# A fitted model's guesses for materials that may not exist (not simulated directly)

In5 Mg6 Ni1 in #10 by ML-r2SCAN -> light transmittance τ$_{v}$ of a 10 nm layer 16 %